These calculated values have been blurred a little, so none is exact

Formula & Symmetry & System & Functional & Remark & Result \\
\hline
2H-tungsten disulfide & P6$_{3}$/mmc, No. 194 & vacant W site complexed with interstitial H & approximate HSE06 hybrid DFT & - & acceptor ionization energy (0/-1) 0.1 eV \\
zinc-blende boron nitride & - & Mg-for-B substitution complexed with a vacant B site & approximate HSE06 hybrid DFT & Mg_B–v_B(-4) may not be converged; Mg_B–v_B can rearrange into a lower defect & ε(-3/-4) − E$_{v}$ 4.88 eV \\
α-alumina & - & La-for-Al substitution complexed with a Si-for-Al substitution & approximate HSE06 hybrid DFT & - & ε(+2/+1) − E$_{v}$ 0.44 eV \\
HfZrO4 & Pc & F on O's site next to interstitial H, an ordered alloy & approximate HSE06 hybrid DFT & - & binding energy of the complex for E$_{F}$ at the CBM (positive = bound) 0.66 eV \\